Machine-learning estimates, not calculations

## Fm-3m Ag(110)/Pnma NdRhO3(001) interface
surrogate r²SCAN+rVV10 results
remark: this method failed a lab check: work of separation
work of separation: 1.6 J/m²